amorphous Sr56Sn32Si7Ga5 oxide by ML-r2SCAN+rVV10 (remark: a learned potential made the glass) → energy of formation from the elements -2.6 eV per atom
a-GeO2–Ta2O5–ZrO2–PbO (60.2 mol% GeO2, 13.6 mol% Ta2O5, 14.8 mol% ZrO2, 11.4 mol% PbO) by ML-r2SCAN+rVV10 (remark: a learned potential made the glass) → energy of formation from the elements -2.3 eV per atom
amorphous Zn61W23Si16 oxide by ML-r2SCAN+rVV10 (remark: a learned potential made the glass) → energy of formation from the elements -2.1 eV per atom
a-Ge16Te18Se66 (at.%) by ML-r2SCAN+rVV10 (remark: a learned potential made the glass) → energy of formation from the elements 0.0 eV per atom
silicon magnesium oxynitride glass (Mg/(Si+Mg) = 0.44, N/(N+O) = 0.36) by ML-r2SCAN+rVV10 (remark: a learned potential made the glass) → energy of formation from the elements -2.3 eV per atom
W52Y15P33 metallic glass (at.%) by ML-DFT (r2SCAN) (remark: a learned potential made the glass) → energy of formation from the elements -0.3 eV per atom
a-Fe55Co3B42 (at.%) by ML-DFT (r2SCAN) (remark: a learned potential made the glass) → energy of formation from the elements 0.0 eV per atom
amorphous Ta48Al29Ti23 oxide by ML-r2SCAN+rVV10 (remark: a learned potential made the glass) → energy of formation from the elements -3.1 eV per atom
Fe52Nb12Co10B26 metallic glass (at.%) by ML-DFT (r2SCAN) (remark: a learned potential made the glass) → energy of formation from the elements 0.0 eV per atom
a-SnO2–BaO–In2O3 (80.4 mol% SnO2, 13.8 mol% BaO, 5.8 mol% In2O3) by ML-r2SCAN+rVV10 (remark: a learned potential made the glass) → energy of formation from the elements -1.9 eV per atom
a-Ge4Se16S80 (at.%) by ML-r2SCAN+rVV10 (remark: a learned potential made the glass) → energy of formation from the elements 0.0 eV per atom
a-As30Sb70 by ML-r2SCAN+rVV10 (remark: a learned potential made the glass) → energy of formation from the elements 0.1 eV per atom
Ni59Hf36Ca5 metallic glass (at.%) by ML-DFT (r2SCAN) (remark: a learned potential made the glass) → energy of formation from the elements -0.3 eV per atom
a-Zr7Ga4Te11Se78 (at.%) by ML-r2SCAN+rVV10 (remark: a learned potential made the glass) → energy of formation from the elements -0.1 eV per atom
a-Si0.85Y0.15O0.77N0.77 by ML-r2SCAN+rVV10 (remark: a learned potential made the glass) → energy of formation from the elements -2.1 eV per atom
Fe64Ta8B28 metallic glass (at.%) by ML-DFT (r2SCAN) (remark: a learned potential made the glass) → energy of formation from the elements 0.0 eV per atom
Au69Co11B20 metallic glass (at.%) by ML-DFT (r2SCAN) (remark: a learned potential made the glass) → energy of formation from the elements 0.1 eV per atom
a-In29Y27Sb17Te27 (at.%) by ML-r2SCAN+rVV10 (remark: a learned potential made the glass) → energy of formation from the elements -0.6 eV per atom
a-ZnO-SnO2 (molar ratio 66:34) by ML-r2SCAN+rVV10 (remark: a learned potential made the glass) → energy of formation from the elements -1.6 eV per atom
Fe67Hf12P21 metallic glass (at.%) by ML-DFT (r2SCAN) (remark: a learned potential made the glass) → energy of formation from the elements -0.2 eV per atom
amorphous Ti51Zn49 oxide by ML-r2SCAN+rVV10 (remark: a learned potential made the glass) → energy of formation from the elements -2.6 eV per atom
a-Al61N39 (at.%, density 2.607 g/cm³) by ML-r2SCAN+rVV10 (remark: a learned potential made the glass) → energy of formation from the elements -1.1 eV per atom
amorphous Co77Hf19Si4 by ML-DFT (r2SCAN) (remark: a learned potential made the glass) → energy of formation from the elements -0.1 eV per atom
a-HfO2-SnO2 (molar ratio 84:16) by ML-r2SCAN+rVV10 (remark: a learned potential made the glass) → energy of formation from the elements -3.4 eV per atom
amorphous Si54Hf36La10 oxide by ML-r2SCAN+rVV10 (remark: a learned potential made the glass) → energy of formation from the elements -3.3 eV per atom
a-SiO2–Ta2O5–Al2O3 (94.2 mol% SiO2, 4.2 mol% Ta2O5, 1.6 mol% Al2O3) by ML-r2SCAN+rVV10 (remark: a learned potential made the glass) → energy of formation from the elements -3.0 eV per atom
a-In9As6Te85 (at.%) by ML-r2SCAN+rVV10 (remark: a learned potential made the glass) → energy of formation from the elements 0.0 eV per atom
amorphous Ni56Hf44 by ML-DFT (r2SCAN) (remark: a learned potential made the glass) → energy of formation from the elements -0.4 eV per atom
a-B55C45 (at.%, density 1.868 g/cm³) by ML-r2SCAN+rVV10 (remark: a learned potential made the glass) → energy of formation from the elements 0.4 eV per atom
amorphous Si50Al25B14Ge11 oxide by ML-r2SCAN+rVV10 (remark: a learned potential made the glass) → energy of formation from the elements -2.8 eV per atom
a-Lu2O3-Bi2O3 (molar ratio 72:28) by ML-r2SCAN+rVV10 (remark: a learned potential made the glass) → energy of formation from the elements -3.0 eV per atom
a-Te0.61B0.39O0.9N0.6 by ML-r2SCAN+rVV10 (remark: a learned potential made the glass) → energy of formation from the elements -1.1 eV per atom